Surrogate-model predictions

monoclinic HfO2, complex of silicon on the hafnium site and a sodium atom at an interstitial site by ML-predicted HSE06 → binding energy evaluated at the host's own trapped hole's level 0.29 eV
4H-SiC, complex of Ga on the C site and interstitial Na by ML-predicted HSE06 → binding energy of the complex formed via Ga_C(0) + Na_i(+1) → Ga_C–Na_i(+1) 0.47 eV